Surrogate-model predictions

The nearest-neighbour pair of In on the Zr sublattice and the Ca_Zr substitutional defect in m-ZrO2 was studied in surrogate HSE06 (remark: shallow levels aren't counted), where its thermodynamic charge transition level (-1/-3) from the valence band equals 1.67 eV. Within surrogate HSE06, tin replacing a hafnium atom next to interstitial hydrogen in polar orthorhombic HfO2 (remark: shallow levels aren't counted) is found to have a ε(+1/-1) − E_V of 3.92 eV.